Estimates for ideal, clean interfaces

Ba$_{2}$ZnAs$_{2}$(010) [Ibam] with a TiSe(10$\bar{1}$0) [P6$_{3}$/mmc] overlayer by ML-predicted r2SCAN+rVV10 (remark: this method failed a lab check: work of separation) → work of separation (WoS) 0.52 J/m²
MoO$_{2}$(100) [P4$_{2}$/mnm] with a Ca(110) [Fm$\bar{3}$m] overlayer by ML-predicted r2SCAN+rVV10 → work of separation (WoS) 2.83 J/m²
InSb(110) [F$\bar{4}$3m] with a SrTiO$_{3}$(100) [Pm$\bar{3}$m] overlayer by ML-predicted r2SCAN+rVV10 → work of separation (WoS) 0.46 J/m²
RuGe(100) [P2$_{1}$3] with a Mo(100) [Im$\bar{3}$m] overlayer by ML-predicted r2SCAN+rVV10 (remark: this method failed a lab check: work of separation) → work of separation (WoS) 4.26 J/m²